Properties predicted by machine learning for known or invented materials.

Formula & Symmetry & System & Theory & Remark & Result \\
\hline
La3CuGeSe7 & P63 & As on Se's site & ML-DD-RSH-CAM & further charges may be stable & transition level above valence band (+1/0) 0.54 eV \\
AgBi3O2(PO4)2 & P1 & interstitial H & ML-r2SCAN with HSE06 band edges & further charges may be stable & transition level above valence band (+1/0) 2.77 eV \\
Pmn21 AgCu2PS4(010) on P4/nmm LaSF(101), fit 2 & - & - & ML-r2SCAN+rVV10 with HSE06 band edges & - & valence offset (film less substrate) 0.85 eV \\
double perovskite AlH6K2Li & - & - & ML-DFT (r2SCAN) & - & mean electron mass 0.39 m_e \\
CsRe3Se4I2 & P21/c & - & ML-r2SCAN+rVV10 & - & mean electron mass 2.20 m_e \\
Mg0.07As0.52Se0.41 glass & - & - & ML-r2SCAN+rVV10 & a learned potential made the glass & Young's modulus 20.7 GPa \\
stack with a mixed oxide of sodium (50%) and gadolinium (50%) between amorphous SiO2 and amorphous HfO2 & - & - & ML-DFT (r2SCAN) & a learned potential made the glass; this method failed a lab check; the HfO2 is largely crystalline & threshold shift -1.102 V \\
IrO6ScY & Pccm & (132) face & ML-DFT (r2SCAN) & - & surface energy 1.14 J/m2 \\
BL FeC2N2S2 & - & - & ML-r2SCAN+rVV10 & this method failed a lab check & work of separation 0.217 J/m² \\
O4Ra2Ti & P2_1/c & - & ML-DFT (r2SCAN) & - & mean linear thermal expansion at 300 K 12.3 ppm/K \\
CuGaHgS3 & C222_1 & Hg-site vacancy & ML-r2SCAN with HSE06 band edges & further charges may be stable & transition level above valence band (0/-1) 0.05 eV \\
CaTi2O4-type magnesium aluminum oxide & - & Mg-site Pm & ML-hybrid DFT (HSE06) & further charges may be stable; 4f levels left out & transition level above valence band (0/-1) 7.14 eV \\
MgN2 & Pa-3 & - & ML-r2SCAN, quasi-harmonic to first order & - & mean linear thermal expansion at 300 K by r2SCAN 12.1 10⁻⁶/K \\
TiGa3/O-terminated diamond(001) & - & - & ML-DFT (r2SCAN) & - & interface energy -3.62 J/m² \\
CoGa2Hf4Pt10 & P2_1/m & - & ML-DFT (r2SCAN) & - & energy of formation -0.97 eV/atom \\
Sc(10-10)/monolayer BiOI contact & - & - & ML-r2SCAN+rVV10 & - & unrelaxed work of separation 1.36 J/m² \\
Ag4Mg2Sn & Immm & - & ML-DFT (r2SCAN) & - & plasma frequency 6.02 eV \\
CuGeLa3S7 & P6_3 & - & ML-DFT (r2SCAN) & - & electronic permittivity 6.78 \\
Si0.0625Ge0.875Sn0.0625–Ge heterointerface, strained to Si0.03Ge0.97 (001) & - & - & ML-HSE06 + spin-orbit coupling & this method failed a lab check & electron barrier from the first layer into the second 0.02 eV \\
PdCu3/CdSe(0001) & - & - & ML-r2SCAN with HSE06 band edges & this method failed a lab check & electron barrier 0.00 eV \\
Sn0.24Te0.37S0.39 glass & - & - & ML-r2SCAN+rVV10 & a learned potential made the glass & formation energy -0.13 eV/atom \\
CuF5Mo & C2/c & - & ML-hybrid DFT (HSE06) & - & predicted band gap 1.93 eV \\
Zr4NiO2 & Cmcm & - & ML-DFT (PBEsol) & - & predicted band gap 0.00 eV \\
F4H2Zn & P2_1/c & - & ML-DFT (r2SCAN) & - & energy of formation -2.06 eV/atom \\
K2O4OsRb2 & C2/m & - & ML-DFT (r2SCAN) & - & hole mass 31.0 m_e \\
GeS2(001)/hexagonal ZnSe(10-10) junction & - & - & ML-r2SCAN+rVV10 & this method failed a lab check & work of separation 0.21 J/m² \\
SmBi2O4I & P4/mmm & - & ML-hybrid DFT (HSE06) & - & electronic permittivity 5.75 \\
FeHf3Pd4Sb4Ta2Zn2 & I-42d & - & ML-DFT (r2SCAN) & - & bulk modulus 142 GPa \\
ordered Sr0.5Ca0.5Pd5 & Pmmm & (013) face & ML-DFT (r2SCAN) & - & work function 4.19 eV \\
In0.25Al0.625Ga0.125Sb–InAsP (P content 43.75%) heterointerface, strained to InAs (001) & - & - & ML-HSE06 + spin-orbit coupling & this method failed a lab check & hole barrier from the first layer into the second 0.59 eV \\
Be2MgO8P2 & R3 & (10-11) face & ML-DFT (r2SCAN) & - & ionization energy 7.77 eV \\
AlLa3Ru & Cmcm & - & ML-DFT (r2SCAN) & - & bulk modulus 46.9 GPa \\